Estimated by a model fitted to DFT

3C-silicon carbide, complex formed by Si-site Cl and a Na interstitial defect
functional: ML-estimated HSE06 hybrid DFT
complex binding energy (isolated defects minus complex) for Cl_Si (q = +2) + Na_i (q = +1) → (Cl_Si-Na_i) (q = +3): -0.56 eV

m-hafnium oxide, complex formed by Hf-site Be and Hf-site Sc
functional: estimated HSE06 hybrid DFT
complex binding energy (isolated defects minus complex) for Be_Hf (q = +1) + Sc_Hf (q = -1) → (Be_Hf-Sc_Hf) (q = 0): 0.93 eV

sapphire (alumina), complex formed by Al-site Be and O-site Cl
functional: ML-HSE06 hybrid DFT
complex binding energy (isolated defects minus complex) for Be_Al (q = +1) + Cl_O (q = +1) → (Be_Al-Cl_O) (q = +2): 1.16 eV

hexagonal gallium nitride, complex formed by N-site O and a Be interstitial defect
functional: surrogate HSE06 hybrid DFT
complex binding energy (isolated defects minus complex) for O_N (q = +1) + Be_i (q = +2) → (O_N-Be_i) (q = +3): -1.23 eV

baddeleyite (zirconia), complex formed by O-site F and Zr-site Re
functional: ML-estimated HSE06 hybrid DFT
complex binding energy (isolated defects minus complex) for F_O (q = +1) + Re_Zr (q = -1) → (F_O-Re_Zr) (q = 0): 0.27 eV

monoclinic ordered Hf0.5Zr0.5O2 (Pc, monoclinic), complex formed by Hf-site Be and Hf-site W, compositionally ordered alloy
functional: surrogate HSE06 hybrid DFT
complex binding energy (isolated defects minus complex) for neutral defects: 5.09 eV